ML estimates for real and hypothetical materials (not first-principles results).

At the ML-r2SCAN meta-GGA level, MgCaBe4N4 in P4/mmm shows a bulk modulus of 159 GPa.